ML-r2SCAN meta-GGA predicts that a neutral O vacancy in Eu4ScInSb2O12 (Cm) (O-rich) has a formation energy of 3.21 eV.
ML-HSE06 hybrid DFT gives HgCa15O24 (P1) an estimated E_gap of 3.48 eV.
ML-HSE06 hybrid DFT gives the (10-11) face of BaMg2As2 (P-3m1) (from the bulk band edges) an IP of 3.90 eV.
ML-r2SCAN meta-GGA gives Zn2GeSbIr2 (P1) a plasma frequency ω_p of 3.62 eV.
ML-r2SCAN meta-GGA gives TiVGaC (P6_3mc) a plasma frequency ω_p of 2.95 eV.
ML-r2SCAN meta-GGA predicts that the (001) face of Ti4V9In3I3N5 (I-42m) has a γ_surf of 0.07 J/m^2.
ML-r2SCAN with HSE06's shift predicts that non-crystalline Ge71Se17As12 (remark: a learned potential made the glass; this method failed a lab check) has an estimated optical gap E_opt from Tauc extrapolation of 0.43 eV.
an ML model of a dielectric-dependent hybrid + spin-orbit coupling gives the β-Ga1.75In0.25O3/β-AlGaO3 interface grown on β-Al0.5In0.5GaO3(−201) (remark: this method failed a lab check) an E_c(β-AlGaO3) - E_c(β-In0.25Ga1.75O3) of 0.76 eV.